These calculated values have been blurred a little, so none is exact.

The approximate HSE06 value of the energy to transfer the dopant from the GaAs interior to the interface for F as an interstitial at the interface of AlAs on GaAs(001) (1.56×10¹⁴ per cm²) is about -0.80 eV.
The predicted energy to transfer the dopant from the In0.5Al0.5P interior to the interface for substitutional N on the P site at the In0.5Al0.5P/In0.5Ga0.5P(001) interface (0.78×10¹⁴/cm²), using approximate r2SCAN, is 0.0 eV.
The predicted energy to transfer the dopant from the Si0.75Ge0.25 interior to the interface for the Si0.75Ge0.25/Si(001) heterojunction with Br incorporated interstitially at the interface (0.84×10¹⁴/cm²) (remark: the alloy is an ordered stand-in), using approximate r2SCAN, is 0.0 eV.
The value we adopt for the approximate r2SCAN energy to transfer the dopant from the Al0.25Ga0.75N interior to the interface of Zn substituting for Al or Ga at the Al0.25Ga0.75N/GaN(0001) interface (2.85×10¹⁴/cm²) is about -0.1 eV.
This section concerns Si in place of Al, Ga or In at the interface of In0.5Al0.5P on In0.5Ga0.5P(001) (1.55×10¹⁴ per cm²), whose energy to transfer the dopant from the In0.5Al0.5P interior to the interface in approximate HSE06 is -0.22 eV.
Approximate r2SCAN energy to transfer the dopant from the AlAs interior to the interface for Mg substituting for Al or Ga at the AlAs/GaAs(001) interface (1.56×10¹⁴/cm²): about 0.00 eV.
Within approximate r2SCAN, the dopant segregation energy (interface minus Si bulk) for Ga in place of Ge or Si at the interface of Ge on Si(001) (1.69×10¹⁴ per cm²) comes to about -0.57 eV.
Here the energy to transfer the dopant from the In0.5Ga0.5As interior to the interface for S in place of As at the interface of In0.5Al0.5As on In0.5Ga0.5As(001) (0.72×10¹⁴ per cm²) is given by approximate r2SCAN as about -0.04 eV.
Checked the approximate HSE06 energy to transfer the dopant from the GaAs interior to the interface for Sc in place of Al or Ga at the interface of AlAs on GaAs(001) (1.56×10¹⁴ per cm²) and got -0.1 eV.
System: the Si/Si0.75Ge0.25(001) heterostructure with Pb replacing an interfacial Ge or Si atom (0.83×10¹⁴/cm²) (remark: the alloy is an ordered stand-in); functional: approximate r2SCAN; energy to transfer the dopant from the Si0.75Ge0.25 interior to the interface: about -0.04 eV.
